Properties predicted by machine learning for real and hypothetical materials (not simulated directly)

[ML-r²SCAN with HSE06 band edges] elemental silicon (Si) in Fd3̄m, no. 227, interstitial H (Hᵢ) (remark: further charges may be stable): (1+/0) defect level above the top of the valence band = 0.76 eV
[ML-r²SCAN+rVV10] Sn₀.₅₂In₀.₂₆La₀.₂₂O₁.₇₆ glass (remark: a learned potential made the glass): ρ = 6.55 g/cm³
[ML-r²SCAN] MnNBr3 in C2/m (remark: without LO-TO splitting): top zone-centre optical mode = 1493 cm⁻¹
[ML-r²SCAN+rVV10] 2L-TlBr₃ (remark: this method failed a lab check): work of separation W_sep = 0.208 J m⁻²